Estimated by a model fitted to DFT

At the ML-r2SCAN+rVV10 level, α-Ta (110) grown on monoclinic BiSe2 (10-1) (remark: this method failed a lab check: work of separation) shows a W_sep of 3.34 J/m².

According to ML-r2SCAN+rVV10, bcc Na (100) grown on hexagonal Tc (0001) has a W_sep of 1.36 J/m².

According to ML-r2SCAN+rVV10, tetragonal Ta3B2 (100) grown on rhombohedral AgScO2 (11-20) (remark: this method failed a lab check: work of separation) has a W_sep of 2.56 J/m².

At the ML-r2SCAN+rVV10 level, FeB-type TiSi (210) covered by Cd (0001) (remark: this method has passed no lab check, and failed one on pairs that react) shows a W_sep of 1.39 J/m².

According to ML-r2SCAN+rVV10, body-centered tetragonal In (001) grown on orthorhombic Ba2ZnBi2 (010) (remark: this method failed a lab check: work of separation) has a W_sep of 0.8 J/m².

According to ML-r2SCAN+rVV10, cubic LuRh2 (110) grown on monoclinic HfZrO4 (001) [ferroelectric hafnia (100)] (remark: this method failed a lab check: work of separation) has a W_sep of 2.42 J/m².

At the ML-r2SCAN+rVV10 level, WC-type MoP (0001) grown on orthorhombic Bi2GeO5 (110) (remark: this method failed a lab check: work of separation) shows a W_sep of 2.2 J/m².

At the ML-r2SCAN+rVV10 level, tetragonal NbTe4 (100) grown on cubic SiC2N4 (110) (remark: this method failed a lab check: work of separation) shows a W_sep of 0.21 J/m².

According to ML-r2SCAN+rVV10, Fd-3m LiGa(100) on P-3m1 Ni2In3(01-11) has a W_sep of 1.87 J/m².

According to ML-r2SCAN+rVV10, Pm-3m LaZn(100) on I4/mmm TiAl3(001) has a W_sep of 3.05 J/m².

At the ML-r2SCAN+rVV10 level, cubic YH2 (111) grown on hexagonal Mg (10-10) shows a W_sep of 1.19 J/m².

According to ML-r2SCAN+rVV10, fluorite-type HgF2 (100) grown on double perovskite Ca3WO6 (001) has a W_sep of 2.22 J/m².

According to ML-r2SCAN+rVV10, rhombohedral Sr2NBr (10-14) grown on rhombohedral La2GeI2 (0001) has a W_sep of 0.36 J/m².

According to ML-r2SCAN+rVV10, hexagonal K3As (10-11) grown on rock-salt NiO (100) has a W_sep of 0.52 J/m².

According to ML-r2SCAN+rVV10, cubic NiAl (110) grown on tetragonal K2PdCl4 (100) (remark: this method failed a lab check: work of separation) has a W_sep of 0.25 J/m².

At the ML-r2SCAN+rVV10 level, R3m InSe(0001) on Fm-3m HgF2(111) shows a W_sep of 0.53 J/m².

According to ML-r2SCAN+rVV10, C2/m Y2Si2O7(110) on P-3m1 Pr2O3(0001) has a W_sep of 1.68 J/m².

According to ML-r2SCAN+rVV10, Cr(110) on TiC(001) (rock salt structure) (remark: this method has passed no lab check, and failed one on pairs that react) has a W_sep of 3.48 J/m².

According to ML-r2SCAN+rVV10, cubic ZrRh3 (111) grown on L21 Co2FeAl (110) has a W_sep of 4.31 J/m².

At the ML-r2SCAN+rVV10 level, Pm-3m YZn(111) on C2/m In2Ge2O7(110) (remark: this method failed a lab check: work of separation) shows a W_sep of 2.69 J/m².

At the ML-r2SCAN+rVV10 level, orthorhombic Sr2Ta2O7 (010) grown on cubic BaSnO3 (100) shows a W_sep of 1.23 J/m².

At the ML-r2SCAN+rVV10 level, MAX-phase Ti2AlN (0001) grown on fcc Rh (111) shows a W_sep of 6.24 J/m².

At the ML-r2SCAN+rVV10 level, rhombohedral Ge4As2Te7 (0001) grown on rhombohedral Bi2Se3 (0001) shows a W_sep of 0.33 J/m².

According to ML-r2SCAN+rVV10, Pa-3 CuS2(100) on P4mm BaTiO3(100) (remark: this method failed a lab check: work of separation) has a W_sep of 0.71 J/m².

At the ML-r2SCAN+rVV10 level, orthorhombic TlI (010) grown on cubic Mg2Sn (110) shows a W_sep of 0.55 J/m².

According to ML-r2SCAN+rVV10, tetragonal CuAu (110) grown on monoclinic Co2Al9 (001) has a W_sep of 3.21 J/m².

According to ML-r2SCAN+rVV10, F-43m CdTe(111)B on Fd-3m C(111) has a W_sep of 2.19 J/m².

At the ML-r2SCAN+rVV10 level, TiSi2 (001) (Cmcm) grown on monoclinic Nb6C5 (021) shows a W_sep of 2.87 J/m².

At the ML-r2SCAN+rVV10 level, P63/mmc Cd(10-10) on Fm-3m ZrN(100) shows a W_sep of 1.35 J/m².

At the ML-r2SCAN+rVV10 level, P63/mmc MnAs(10-10) on I-42d CuInSe2(103) (remark: this method failed a lab check: work of separation) shows a W_sep of 1.08 J/m².

According to ML-r2SCAN+rVV10, MnP-type NiGe (111) covered by Sr (111) (remark: this method has passed no lab check, and failed one on pairs that react) has a W_sep of 1.92 J/m².

At the ML-r2SCAN+rVV10 level, Cr(110) on InTaO4(−111) (wolframite structure) (remark: this method failed a lab check: a work of adhesion's change between two substrates) shows a W_sep of 2.37 J/m².